Hf2Au in contact with InAlP2(001) | ML-DFT-r2SCAN | interface energy: 0.0 J/m²
(1 0 0)-oriented intermetallic Ba4Ti3Ga7Sn7 surface (space group P-1) | ML-RPBE | adsorption energy of H by RPBE: -0.2 eV
Mo3Ga in contact with Si(100), with interfacial C | ML-r²SCAN with HSE06 band edges (remark: this method failed a lab check) | electron barrier: 0.5 eV
In0.375Ga0.625As0.8125Sb0.1875/Hg0.375Zn0.625S0.0625Se0.9375, pseudomorphic on InP(001) | ML-HSE06+SOC (remark: this method failed a lab check) | hole barrier from the first layer into the second: 0.7 eV
Cu3NbSe4(100) covered by MgPdF6(0001) | ML-r²SCAN+rVV10 with HSE06 band edges | valence offset (film less substrate): -3.1 eV
Pt2Si3(0001) contact on BeO(11-20) | ML-r²SCAN+rVV10 with HSE06 band edges (remark: this method failed a lab check) | electron barrier: 4.8 eV
Ba3As4 (space group Fdd2), Ba migration by the vacancy mechanism, path: the easiest | ML-r²SCAN+rVV10 on a learned potential's paths | migration barrier: 0.9 eV
thallium gallium oxide (Tl3GaO6) (space group R-3) | ML-DFT-r2SCAN | energy of formation: -1.1 eV/atom
rubidium tungsten oxide (Rb2W2O7) (space group C2/c) | ML-DFT-r2SCAN | predicted band gap: 4.8 eV
CrO2S in bilayer form | ML-r²SCAN+rVV10 (remark: this method failed a lab check) | work of separation: 0.36 J/m²
barium rhenium sulfide (Ba2Re6S11) (space group R-3c), neutral S monovacancy (V_S), S-rich | ML-r²SCAN+rVV10 | defect formation energy: 3.0 eV
intermetallic Ag4Mg (space group I4/m) | ML-DFT-r2SCAN | plasma frequency: 8.6 eV
Ti2AlC in contact with Ge(110) | ML-DFT-r2SCAN | interface energy: -0.2 J/m²
TbGd2Ga6SnAu2 (space group P63/mmc) | ML-DFT-r2SCAN | phonon-limited resistivity at 300 K: 41 μΩ cm
Yb3Ge5 on AlGaN2(0001) | ML-r²SCAN with HSE06 band edges (remark: this method failed a lab check) | electron barrier: 1.6 eV
Al24Ga7Ge3AsN36 (space group P-1) | ML-DFT-r2SCAN | mean electron mass: 0.9 m_e
lead magnesium fluoride (PbMg2F6) (space group P-31m) | ML-DFT-r2SCAN | bulk modulus: 76 GPa
Sc4SnAsTe2 (space group P2/m) | ML-DFT-r2SCAN | bulk modulus: 71 GPa
Pt7Cu on InGaAs2(001) | ML-r²SCAN with HSE06 band edges (remark: this method failed a lab check) | electron barrier: 0.0 eV
nickel aluminum zirconium oxide (NiAl6ZrO12) (space group P321) | ML-DFT-r2SCAN | predicted band gap: 2.8 eV
RbP3O8 (space group Pc), (010) surface | ML-DFT-r2SCAN | surface energy: 0.5 J/m2
gadolinium ruthenium oxide (Gd3RuO7) (space group Amm2) | ML-DFT-r2SCAN | bulk modulus: 142 GPa
Hg0.1875Zn0.8125S0.75Te0.25/GaAs1−xPx (x = 0.6875), pseudomorphic on GaAs(001) | ML-HSE06+SOC (remark: this method failed a lab check) | hole barrier from the first layer into the second: -0.4 eV
cesium copper silver phosphide (Cs4CuAgP2) (space group C2/m) | ML-r²SCAN+rVV10 (remark: without LO-TO splitting) | top optical phonon: 329 cm-1